Surrogate-model predictions

Compound, Functional, Ideal work of separation [J/m2]
CuInS2(101) with a CuGaSe2(101) overlayer, ML-r2SCAN+rVV10, 1.11